Surrogate-model predictions for materials that may not exist

HfO5Te (#15) / ML-r2SCAN+SOC / valence-band spin-splitting coefficient α: 0.0000 eV Å
Sn8Te4H14Cl4O3 (P-1) / ML-r2SCAN+SOC / valence-band spin-splitting coefficient α: 0.0000 eV Å
AlSiO2N (#29) / ML-r2SCAN+SOC / valence-band spin-splitting coefficient α: 0.0609 eV Å
Na2Zn3Se4O12 (#15) / ML-r2SCAN+SOC / valence-band spin-splitting coefficient α: 0.0000 eV Å
ScPr3O6 (#148) / ML-r2SCAN+SOC / valence-band spin-splitting coefficient α: 0.0000 eV Å
RbPaBi2O6 (#15) / ML-r2SCAN+SOC / valence-band spin-splitting coefficient α: 0.0000 eV Å
RhNb3As6O24 (#146) / ML-r2SCAN+SOC / valence-band spin-splitting coefficient α: 0.0741 eV Å
CaBa2Si6O12N2 (#2) / ML-r2SCAN+SOC / valence-band spin-splitting coefficient α: 0.0000 eV Å
GaIn2Sc3Te6 (#5) / ML-r2SCAN+SOC / valence-band spin-splitting coefficient α: 0.2398 eV Å
C12H14Cl4O3 (#2) / ML-r2SCAN+SOC / valence-band spin-splitting coefficient α: 0.0000 eV Å
MoRb2S2O2 (#62) / ML-r2SCAN+SOC / valence-band spin-splitting coefficient α: 0.0000 eV Å
InRbCl2F2 (#123) / ML-r2SCAN+SOC / valence-band spin-splitting coefficient α: 0.0000 eV Å
BiF3 (#14) / ML-r2SCAN+SOC / valence-band spin-splitting coefficient α: 0.0000 eV Å
Ca2NaFr3F8 (#164) / ML-r2SCAN+SOC / valence-band spin-splitting coefficient α: 0.0000 eV Å
PdGa2O4 (#61) / ML-r2SCAN+SOC / valence-band spin-splitting coefficient α: 0.0000 eV Å
Bi2CaSr2 (#36) / ML-r2SCAN+SOC / valence-band spin-splitting coefficient α: 0.4022 eV Å